# Estimates from a network trained on simulations for possibly hypothetical materials

Within ML-r²SCAN with HSE06 band edges, a vacant silicon site (Vac_Si) in NaCa2Si3O9Li (P2_1, #4) (remark: further charges may be stable) is found to have an E(+1/0) - E_VBM of 1.7 eV.
Within ML-r²SCAN with HSE06 band edges, a vacant indium site (Vac_In) in InLiS2 (R-3m, #166) (remark: further charges may be stable) is found to have an E(0/-1) - E_VBM of 1.0 eV.
Within ML-r²SCAN+rVV10 with HSE06 band edges, a rhenium (0001) coating on pseudobrookite-structured tantalum(V) nitride (011) is found to have an electron barrier height of 0.3 eV.
non-crystalline (ZnO)0.947(Ta2O5)0.053 was studied in ML-r²SCAN+rVV10 (remark: a learned potential made the glass), where its formation energy relative to the pure elements equals -1.8 eV per atom.
Niobium incorporated on the hafnium sublattice (Nb_Hf) in HfO2 (P2_1/c, #14) was studied in ML-HSE06 (remark: further charges may be stable), where its E(+1/0) - E_VBM equals 3.6 eV.
Within ML-r²SCAN+rVV10, Hg3Sr2CaO6 (C2/m) is found to have an average electron effective mass of 0.7 m_e.
Fe4GeSi (P3m1, #156) was studied in ML-r²SCAN, where its bulk modulus K equals 157 GPa.
Within ML-HSE06, HgAg2SiTe2S2 (Fmm2, #42) is found to have an estimated VBM–CBM gap of 0.7 eV.
Within ML-r²SCAN+rVV10, RbNb3O8 (Cmcm) is found to have a bulk modulus K of 62 GPa.
MoFr3F8 (I-42m, #121) was studied in ML-HSE06, where its estimated VBM–CBM gap equals 3.2 eV.
Pnma NiSi(111) on P6/mmm MgB2(10-11) was studied in ML-r²SCAN+rVV10 (remark: this method failed a lab check), where its work of separation W_sep equals 2.9 J/m^2.
Within ML-r²SCAN+rVV10, Ir(111) on RuO2(101) (rutile structure) (remark: this method failed a lab check) is found to have a work of separation W_sep of 2.4 J/m^2.
Within ML-HSE06, RuNdBa2O6 (C2/m, #12) (remark: 4f levels left out) is found to have an estimated VBM–CBM gap of 2.3 eV.
monolayer BiOBr on Ru(0001) was studied in ML-r²SCAN+rVV10, where its unrelaxed work of separation W_sep equals 0.6 J/m^2.
Within ML-r²SCAN+rVV10, monolayer HfSe2 on AuAl2(111) is found to have an unrelaxed work of separation W_sep of 0.7 J/m^2.
Within ML-r²SCAN, Ag2Pt3 (R-3m, #166) is found to have a formation energy from the elements of 0.0 eV per atom.